Estimated by a model fitted to DFT

formula & method & remark & result \\
\hline
Ir (001) on a ZnTiO$_{3}$ (10−14) substrate & ML-r²SCAN+rVV10 & this method failed a lab check: a work of adhesion's change between two substrates & work of interfacial separation per unit area 1.54 J/m2 \\
P63/mmc BaNiO3(11-20) on P42/mnm ZnSb2O6(100) & ML-r²SCAN+rVV10 & - & interface separation energy 0.92 J/m2 \\
rhombohedral Ni$_{3}$Se$_{2}$ (10-11) on α2-Ti$_{3}$Al (0001) & ML-r²SCAN+rVV10 & - & interface separation energy 3.01 J/m2 \\
hexagonal Mg (0001) on tetragonal PrSF (001) & ML-r²SCAN+rVV10 & this method failed a lab check: work of separation & interface separation energy 0.68 J/m2 \\
marcasite-type NiSb$_{2}$ (010) on cubic TiRu (110) & ML-r²SCAN+rVV10 & - & interface separation energy 2.59 J/m2 \\
cubic RbH (100) on tetragonal Ba$_{3}$In$_{2}$O$_{6}$ (001) & ML-r²SCAN+rVV10 & - & interface separation energy 0.74 J/m2 \\
orthorhombic NiSi (001) on tetragonal HfSiS (001) & ML-r²SCAN+rVV10 & - & interface separation energy 1.09 J/m2 \\
P42/mnm MgSb2O6(001) on Pa-3 ZnSe2(100) & ML-r²SCAN+rVV10 & - & interface separation energy 1.28 J/m2 \\
tetragonal TaAs (103) on TiSi$_{2}$ (021) [Cmcm] & ML-r²SCAN+rVV10 & - & interface separation energy 2.79 J/m2 \\
δ-NbN (100) on B$_{27}$-TiB (210) & ML-r²SCAN+rVV10 & - & interface separation energy 4.13 J/m2 \\
La (111) on a SnO$_{2}$ (110) substrate & ML-r²SCAN+rVV10 & this method failed a lab check: a work of adhesion's change between two substrates & work of interfacial separation per unit area 3.16 J/m2 \\
hexagonal Cd (0001) on tetragonal CuAl$_{2}$ (101) & ML-r²SCAN+rVV10 & - & interface separation energy 1.35 J/m2 \\
cubic LaMg (100) on β-NaN$_{3}$ (01-12) & ML-r²SCAN+rVV10 & this method failed a lab check: work of separation & interface separation energy 0.61 J/m2 \\
Pm-3m MgAu(100) on Fm-3m Pt(110) & ML-r²SCAN+rVV10 & - & interface separation energy 4.04 J/m2 \\
Ama2 Sr2SnS4(100) on Pca21 ZrO2(110) & ML-r²SCAN+rVV10 & - & interface separation energy 1.02 J/m2 \\
R-3m Y2C(0001) on P63/mmc Cd(10-10) & ML-r²SCAN+rVV10 & - & interface separation energy 2.07 J/m2 \\